The following values are all machine-learning estimates of the named functional's results, rather than calculations or measurements. Some random noise has been added.

Our surrogate DFT (r2SCAN) estimate of the segregation energy per dopant atom for a substitutional germanium atom at the Si(001) face beneath a layer of MgIn (relaxed from COD 1538230) (remark: an idealized interface) is about -0.1 eV.
In the case of H on N's site next to interstitial Cl in wurtzite AlN (P63mc), the binding energy (positive if they attract) (between neutral defects) from surrogate hybrid DFT (HSE06) is 5.0 eV.
Note on the arsenic-on-Si substitution in the interfacial region of PtSn₂ (relaxed from COD 1539835)/Si(001) (remark: an idealized interface): segregation energy per atom (most stable interface position minus a position inside the semiconductor) with surrogate DFT (r2SCAN) is -0.98 eV.
Next is the Te_Si substitutional defect at the plane of contact between PdGe and Si(001) (remark: an idealized interface), where surrogate DFT (r2SCAN) puts the segregation energy (dopant energy at the best interface site minus that inside the semiconductor) at -2.0 eV.
We report the surrogate DFT (r2SCAN) interfacial segregation energy for the C₄₉-TiSi₂/SiGe(001) interface with the zinc-on-Si substitution (remark: an idealized interface) as about -1.2 eV.
Within surrogate hybrid DFT (HSE06), the capture energy (drop in energy on adding one neutral interstitial to the neutral cluster) for the complex formed when one boron atom in an interstitial position joins a vacancy with four In on neighbouring lattice sites in diamond-cubic Ge (Fd-3m) comes to 2.2 eV.
The interface segregation energy for the zinc-on-Si substitution at the boundary between SiGe(110) and a film of Ir (remark: an idealized interface), according to surrogate DFT (r2SCAN), is -1.01 eV.
Estimated association energy (positive if bound) for neutral pair from neutral constituents for the iron–gold complex (FeSi–AuSi) in zinc-blende Si<sub>0.5</sub>Ge<sub>0.5</sub> (ordered mixed crystal) (surrogate hybrid DFT (HSE06)): about 0.8 eV.
Our surrogate hybrid DFT (HSE06) estimate of the binding energy (neutral pair from neutral constituents, > 0 is attractive) for H on O's site next to Te on O's site in InGaZnO4 (P2/m, an ordered alloy) is 0.30 eV.
For the interface between Pd(111) and PdCoO₂(011̄2) containing an amount of hydrogen equivalent to 3/4 ML (remark: not checked against measurements), the work of adhesion (energy per area to part the interface into relaxed surfaces, leaving the impurity where the energy is lower) expected from surrogate DFT (r2SCAN) is 1.0 J/m^2.
Note that the surrogate hybrid DFT (HSE06) binding energy (positive if they attract) (between neutral defects) for the palladium–boron complex (Pd$_{Ge}$–B$_{i}$) in zinc-blende SiGe (F$\bar{4}$3m, ordered alloy) is 3.1 eV.
Next is a C dopant on an O site adjacent to a Fe dopant on a Hf site in ferroelectric orthorhombic hafnium(IV) oxide, where surrogate hybrid DFT (HSE06) puts the binding energy (positive if they attract) (between neutral defects) at 2.4 eV.
Density functional theory with surrogate DFT (r2SCAN) puts the dopant segregation energy for interstitial nitrogen at the a-Sc₀.₉Hf₀.₁O₁.₅₅/Si(001) interface (remark: an idealized interface; a learned potential made the glass) at about -1.4 eV.
Surrogate hybrid DFT (HSE06) | the Al_i-Ru_i associate in zinc-blende Si0.5Ge0.5 (long-range-ordered alloy) | pair binding energy (neutral defects, isolated defects minus complex) | 0.55 eV
The surrogate hybrid DFT (HSE06) result for the pairing energy (neutral defects, positive = bound) of the Te$_{Si}$–N$_{Si}$ complex in silicon-I is 2.81 eV.
The surrogate r2SCAN+rVV10 impurity-modified work of separation for W(110) in contact with Ta-terminated tungsten carbide-structured TaN(0001) across an interface containing sulfur at a dose of 2.1e14 cm^-2 (remark: this method has passed no lab check, and failed one on pairs that react) is about 4.53 J/m^2.
Checked the surrogate hybrid DFT (HSE06) complex binding energy (positive = bound) for neutral pair from neutral constituents for Fe on Si's site next to Se on Si's site in zinc-blende SiGe (F-43m, an ordered alloy) and got 1.67 eV.
